Formula & Symmetry & Functional & Bulk modulus [GPa] \\
\hline
AcW4In6 & Cmcm & ML-r2SCAN & 108 \\
Ta9ZnGaPdO10 & Fmmm & ML-r2SCAN & 226 \\